Estimates for ideal, clean interfaces

| formula | theory | remark | work of separation [J/m²] |
|---|---|---|---|
| Chevrel-phase Mo3Te4 (10-11) covered by tetragonal tantalum dioxide (110) | ML-estimated r2SCAN+rVV10 | - | 1.1 |
| cubic potassium hexafluorosilicate (111) covered by cubic gallium phosphide (110) | ML-estimated r2SCAN+rVV10 | - | 0.2 |
| Pm-3m Ti3InN(110) on C2/m TiO(201) | ML-estimated r2SCAN+rVV10 | - | 3.1 |
| rhombohedral RbTmS2 (10-14) covered by cubic zinc diselenide (110) | ML-estimated r2SCAN+rVV10 | - | 0.6 |
| trigonal Ti6O (10-10) covered by cubic MgAg (100) | ML-estimated r2SCAN+rVV10 | - | 2.9 |
| P63/mmc AgCoO2(0001) on Pmc21 AlGaN2(100) [wurtzite (11-20)] | ML-estimated r2SCAN+rVV10 | - | 1.8 |
| P63mc GaN(11-20) on Fm-3m CeO2(111) | ML-estimated r2SCAN+rVV10 | - | 1 |
| La(001) on PtSi(011) (MnP structure) | ML-estimated r2SCAN+rVV10 | this method has passed no lab check, and failed one on pairs that react | 3.1 |
| rhombohedral cadmium cyanamide (01-12) covered by orthorhombic calcium bromide (010) | ML-estimated r2SCAN+rVV10 | - | 0.4 |
| hexagonal niobium nitride (10-10) covered by cubic lanthanum (111) | ML-estimated r2SCAN+rVV10 | - | 3 |
| titanium dioxide (100) [P42/mnm] covered by tetragonal iron platinum (100) | ML-estimated r2SCAN+rVV10 | this method failed a lab check: work of separation | 1.4 |
| orthorhombic Gd3NbO7 (010) covered by bcc vanadium (110) | ML-estimated r2SCAN+rVV10 | this method failed a lab check: work of separation | 1.6 |
| fluorite calcium fluoride (111) covered by ferroelectric orthorhombic zirconia (110) | ML-estimated r2SCAN+rVV10 | - | 1.1 |
| cubic lead selenide (100) covered by cubic V3Sb (100) | ML-estimated r2SCAN+rVV10 | this method failed a lab check: work of separation | 1.8 |
| trigonal CaZn2As2 (10-11) covered by orthorhombic zinc silicon nitride (100) | ML-estimated r2SCAN+rVV10 | - | 1.1 |
| cubic MgAu (100) covered by tetragonal niobium phosphide (001) | ML-estimated r2SCAN+rVV10 | - | 3.7 |
| P6/mmm YCo5(11-21) on P63/mmc ZrNi3(0001) | ML-estimated r2SCAN+rVV10 | - | 3.9 |
| orthorhombic Ti3B4 (001) covered by cubic trivanadium silicide (100) | ML-estimated r2SCAN+rVV10 | - | 3.5 |
| Fd-3m YPt2(110) on I4/mmm NbPd3(112) | ML-estimated r2SCAN+rVV10 | - | 3.4 |
| CsCl-type YbIn (111) covered by cubic SrPd2 (111) | ML-estimated r2SCAN+rVV10 | - | 2.3 |
| tetragonal barium titanate (110) covered by cubic cobalt aluminide (110) | ML-estimated r2SCAN+rVV10 | this method failed a lab check: work of separation | 1.3 |
| Fm-3m Cu(100) on F-43m ScNiSb(110) | ML-estimated r2SCAN+rVV10 | this method failed a lab check: work of separation | 2.4 |
| Pm-3m HfIr3(100) on F-43m SiC(100) | ML-estimated r2SCAN+rVV10 | this method failed a lab check: work of separation | 6.5 |
| perovskite gadolinium orthogallate (110) covered by hexagonal magnesium (10-10) | ML-estimated r2SCAN+rVV10 | this method failed a lab check: work of separation | 1.5 |
| 6H silicon carbide (10-10) covered by tetragonal TaMoN (001) | ML-estimated r2SCAN+rVV10 | this method failed a lab check: work of separation | 2.1 |
| olivine-type calcium orthogermanate (100) covered by bcc tungsten (110) | ML-estimated r2SCAN+rVV10 | this method failed a lab check: work of separation | 1 |
| monoclinic scandium niobate (010) covered by orthorhombic Ag2BaSnS4 (001) | ML-estimated r2SCAN+rVV10 | - | 0.6 |
| hexagonal magnesium boron nitride (10-12) covered by monoclinic zinc tungstate (110) | ML-estimated r2SCAN+rVV10 | - | 1.8 |
| CrB-type nickel monoboride (010) covered by α-Ti2Se (100) | ML-estimated r2SCAN+rVV10 | - | 2.9 |
| orthorhombic dimolybdenum carbide (111) covered by fcc nickel (100) | ML-estimated r2SCAN+rVV10 | - | 4.3 |
| cubic TiW (100) [bcc (100)] covered by L12 CuAu3 (100) | ML-estimated r2SCAN+rVV10 | - | 4 |
| film of silver (001) on calcium molybdate (001) (scheelite structure) | ML-estimated r2SCAN+rVV10 | this method failed a lab check: a work of adhesion's change between two substrates | 0.5 |